# ML estimates for real and hypothetical materials (not simulated directly)

## trigonal Sc$_{10}$Zn$_{10}$InAu$_2$ [No. 164]
ML-r2SCAN results
formation energy: -0.47 eV/atom

## trigonal Mg$_3$Ga$_{12}$As$_{14}$ [No. 156]
ML-r2SCAN results
formation energy: -0.48 eV/atom